Estimates, from a fitted model

Columns: ML-estimated fundamental gap [electron-volts]; ML-estimated compression modulus [GPa]; ML-estimated thermal conductivity k [W/(m K)]; ML-estimated highest zone-centre phonon frequency [cm^-1]
CSeO = 4.97, 5.9, 4.09, 2007
Cs0.97Rb0.03SrBr3 = 6.35, 16.7, 0.63, 168
CaCsAsO4 = 5.42, 48.9, 1.94, 880
Ca2Ba2As2O = 1.26, 49.7, 1.10, 336
Ag0.01Cs0.99O1.87 = 2.08, 17.6, 1.09, 1121
LiCu2.7Fe0.3TiSe4 = 1.51, 47.3, 1.83, 378
NaAsP2S6 = 2.54, 17.3, 1.23, 584
Sb2S0.04Se2.96 = 1.15, 30.0, 0.88, 234
Rb2OsCl2Br4 = 1.67, 13.8, 0.57, 305
CsNd2Ag3O0.5S4.5 (Cmcm) = 2.30, 51, 0.56, 385
KTeHO2 = 3.11, 24.4, 1.39, 1915
LaAgO2 = 3.60, 94, 4.75, 573
Nb2Li2CaO7 = 3.63, 111, 1.80, 850
In2Tb3Se7Br = 1.76, 54, 0.73, 230
LuGdO3 = 5.77, 155, 2.45, 625
Al0.95Ga0.05Sb0.22As0.78 = 1.75, 70, 13.7, 385
Sn2GaCsS6 = 2.83, 24.4, 0.93, 407
Mo0.97Nb0.03S2 = 1.84, 54, 66, 467
Cd0.9Zn0.1InSbTe = 0.72, 42.7, 2.39, 187
Cs2AgBiBr5.87I0.13 = 2.16, 23.5, 0.333, 178
sodium triselenide (Na2Se3) = 1.56, 21.4, 1.03, 255
Ga10Ba8B12O41 = 4.59, 73, 2.86, 1341
K2NaTbF6 (Fm-3m) = 9.37, 39.5, 1.82, 499
EuLi2Na2As2 = 0.99, 31.4, 2.03, 342